A fitted model's guesses for real and hypothetical materials (not calculations).

When orthorhombic K$_{2}$PdO$_{3}$ (space group #71) is calculated with ML-r²SCAN, the predicted direct band gap is 1.14 eV.
We ran ML-HSE on monoclinic SrGa$_{2}$O$_{3}$(OH)$_{2}$ (space group #4) and found that its predicted direct band gap is 5.04 eV.
When Sc3MoO6 (space group Ia-3) is calculated with ML-r²SCAN+U, the predicted direct band gap is 2.95 eV.
We ran ML-HSE on LaSiSbO6 (space group P63/mmc) and found that its predicted direct band gap is 5.93 eV.
When monoclinic SrHf(AsO$_{4}$)$_{2}$ (space group #12) is calculated with ML-HSE, the predicted direct band gap is 5.88 eV.
We ran ML-HSE on tetragonal Mg$_{2}$GeS$_{4}$ (space group #121) and found that its predicted direct band gap is 4.22 eV.
We ran ML-HSE on orthorhombic Li$_{10}$H$_{10}$F$_{2}$Te$_{2}$ (space group #33) and found that its predicted direct band gap is 3.55 eV.
When triclinic Si$_{28}$H$_{26}$As$_{4}$O$_{8}$ (space group #2) is calculated with ML-r²SCAN+rVV10, the predicted direct band gap is 2.36 eV.
When cubic Ni$_{3}$B$_{7}$O$_{13}$Br is calculated with ML-HSE, the predicted direct band gap is 4.53 eV.
When BaCa3Ge2 (space group Pmc21) is calculated with ML-HSE, the predicted direct band gap is 0.66 eV.
When trigonal MgBeF$_{4}$ (space group #152) is calculated with ML-HSE, the predicted direct band gap is 9.40 eV.
When monoclinic Ti$_{3}$H$_{9}$N$_{9}$O (space group #4) is calculated with ML-HSE, the predicted direct band gap is 3.25 eV.
When C8H14INO2Si (space group P21) is calculated with ML-HSE, the predicted direct band gap is 3.73 eV.
When tetragonal B$_{2}$TlF$_{6}$ (space group #136) is calculated with ML-HSE, the predicted direct band gap is 5.47 eV.
When C7H7NO2 (space group P21) is calculated with ML-r²SCAN, the predicted direct band gap is 3.51 eV.
When monoclinic CuPb(NH$_{3}$)$_{2}$(OH)$_{6}$ (space group #6) is calculated with ML-HSE, the predicted direct band gap is 3.88 eV.